Every entry in this file is a machine-learned estimate of what the listed functional would return, not a calculated or measured result. Some random noise has been added.

The ML-estimated DFT-r2SCAN number for the interface segregation energy (referenced to the dopant inside the semiconductor, negative if the best interface site attracts it) of As on the Si sublattice at the junction of Ir2Si (Co2Si type) and Si(111) (remark: an idealized interface) is about -1.0 eV.
Question: For the Cl_i defect placed at the PdGa-on-Si(111) interface (remark: an idealized interface), what is the segregation energy (final minus initial energy as the dopant leaves the semiconductor interior for the best interface site) in ML-estimated DFT-r2SCAN? Answer: -3.2 eV.
We report the ML-estimated DFT-r2SCAN best-site segregation energy (interface minus semiconductor interior) for a single Hf interstitial placed at the ZrSi-on-Si(110) interface (remark: an idealized interface) as -2.6 eV.
ML-estimated DFT-r2SCAN puts the interfacial segregation energy for a single Pd interstitial at the plane of contact between Zr5Si3 (Mn5Si3 type) and Si(111) (remark: an idealized interface) at about -1.5 eV.
The ML-estimated DFT-r2SCAN number for the dopant segregation energy (positive if the dopant prefers the semiconductor interior to every interface site) of the vanadium interstitial at the junction of Ni2Ga3 (relaxed from COD 7221118) and Si(001) (remark: an idealized interface) is -1.95 eV.
For Al substituting for Si at the buried interface of Ba-covered SiGe(110) (remark: an idealized interface), we find the ML-estimated DFT-r2SCAN segregation energy (best interface site versus semiconductor bulk, negative values favour pile-up) to be -0.8 eV.
For the Hf_i defect at the Zr3Ga2 (relaxed from COD 1522710)/Si(001) interface (remark: an idealized interface), the dopant segregation energy expected from ML-estimated DFT-r2SCAN is about -1.5 eV.
Applied to one Sc atom in an interstitial position at an interface site in the Sn/Ge(111) stack (remark: an idealized interface), ML-estimated DFT-r2SCAN gives the segregation energy per dopant atom as about -2.5 eV.
The ML-estimated DFT-r2SCAN data give the interface segregation energy (lowest-energy interface site minus semiconductor bulk site) for the P-on-Si substitution at the interface that Si(111) forms with Li (remark: an idealized interface) as about -1.1 eV.
If ML-estimated DFT-r2SCAN is used for Mg occupying one Si site sitting between the YNi (relaxed from COD 2106095) film and the Si(001) surface (remark: an idealized interface), the resulting segregation energy is -2.5 eV.
In the case of C on a host lattice site located at the Si(110)/NiSi2 boundary (remark: an idealized interface), the segregation energy (negative when the best interface site is more stable than a site inside the semiconductor) from ML-estimated DFT-r2SCAN is 0.3 eV.
The interface segregation energy (referenced to the dopant inside the semiconductor, negative if the best interface site attracts it) that ML-estimated DFT-r2SCAN assigns to an extra Fe atom between lattice sites at the Al (fcc)/Ge(001) interface (remark: an idealized interface) is about -4.2 eV.
In the case of the Zr interstitial at the boundary between Si(001) and a film of Cu (fcc) (remark: an idealized interface), the segregation energy (minimum dopant energy over interface sites minus its energy within the semiconductor) from ML-estimated DFT-r2SCAN is about -2.1 eV.
